ML-r2SCAN gives the (210) surface of Mg3ZnO4 (Pm-3m) an E$_{surf}$ of 1.63 J/m2.

ML-r2SCAN+rVV10 with HSE06 band edges gives LaRhO$_3$(100)/RuP$_2$(101) a VBO (LaRhO$_3$ − RuP$_2$) of -0.82 eV.

ML-HSE06 gives the point defect Mn$_\text{Ti}$ in barium orthotitanate (#14) (remark: further charges may be stable) a (0/-) acceptor level above the valence band of 3.18 eV.

ML-r2SCAN with HSE06 band edges gives the point defect H$_\text{i}$ in half-Heusler BiPdHo (remark: further charges may be stable; 4f levels left out) a (0/-) acceptor level above the valence band of 0.00 eV.